{"formula": "calcium titanium sulfide Ca2TiS4", "sg": "Pbam", "case": "(100) slab, from the bulk band edges", "xc": "ML-HSE06", "ionization potential (IP) [eV]": 5.97}
{"formula": "AlSbO4", "sg": "I-4", "case": "(100) surface, from the bulk band edges", "xc": "ML-r2SCAN", "ionization potential (IP) [eV]": 9.73}
{"formula": "CsPrCdTe3", "sg": "Cmcm", "case": "(010) surface, from the bulk band edges", "xc": "ML-r2SCAN+rVV10", "remark": "4f levels left out", "ionization potential (IP) [eV]": 3.15}
{"formula": "lithium tetraiodoindate", "sg": "P2_1/c", "case": "(001) slab, from the bulk band edges", "xc": "ML-r2SCAN+rVV10", "ionization potential (IP) [eV]": 6.67}
{"formula": "barium zinc arsenide Ba2ZnAs2", "sg": "P6_3/mmc", "case": "(21-30) slab, from the bulk band edges", "xc": "ML-r2SCAN", "ionization potential (IP) [eV]": 2.86}
{"formula": "CaCN2", "sg": "R-3c", "case": "(10-11) surface, from the bulk band edges", "xc": "ML-r2SCAN", "ionization potential (IP) [eV]": 4.94}
{"formula": "zirconyl oxalate", "sg": "P4/nmm", "case": "(101) slab, from the bulk band edges", "xc": "ML-r2SCAN", "ionization potential (IP) [eV]": 7.44}
{"formula": "ZrPtO3", "sg": "P21/m", "case": "(10-1) surface, from the bulk band edges", "xc": "ML-r2SCAN+rVV10", "ionization potential (IP) [eV]": 5.09}